# A fitted model's guesses for possibly hypothetical materials

When the amorphous B2Ti2O7/InGaAs2 interface is calculated with ML-r²SCAN with hybrid band edges (remark: a learned potential made the glass; this method failed a lab check), the conduction band discontinuity ΔE_c (positive if higher in the insulator) is 2.0 eV.
We ran ML-r²SCAN with hybrid band edges on amorphous Al0.5Y0.5O1.09N0.27 on Ge (remark: a learned potential made the glass; this method failed a lab check) and found that its conduction band discontinuity ΔE_c (positive if higher in the insulator) is 2.3 eV.
We ran ML-r²SCAN with hybrid band edges on the amorphous B0.5Sn0.5O1.5N0.17/4H-SiC interface (remark: a learned potential made the glass; this method failed a lab check) and found that its conduction band discontinuity ΔE_c (positive if higher in the insulator) is -0.4 eV.
When the amorphous Ta0.7Si0.3O2.35/GaN interface is calculated with ML-r²SCAN with hybrid band edges (remark: a learned potential made the glass; this method failed a lab check), the conduction band discontinuity ΔE_c (positive if higher in the insulator) is 1.6 eV.
When the amorphous Zr0.8Nb0.2O2.1/1L-WS2 interface is calculated with ML-r²SCAN with hybrid band edges (remark: a learned potential made the glass; this method failed a lab check), the conduction band discontinuity ΔE_c (positive if higher in the insulator) is 0.9 eV.
When the amorphous Ta0.8La0.2O2.3/GaN interface is calculated with ML-r²SCAN with hybrid band edges (remark: a learned potential made the glass; this method failed a lab check), the conduction band discontinuity ΔE_c (positive if higher in the insulator) is 1.5 eV.
When amorphous In0.7La0.3O1.5 on GaN is calculated with ML-r²SCAN with hybrid band edges (remark: a learned potential made the glass; this method failed a lab check), the conduction band discontinuity ΔE_c (positive if higher in the insulator) is -0.8 eV.
When amorphous Sc0.6Sn0.4O1.7 on SiGe is calculated with ML-r²SCAN with hybrid band edges (remark: a learned potential made the glass; this method failed a lab check), the conduction band discontinuity ΔE_c (positive if higher in the insulator) is 0.6 eV.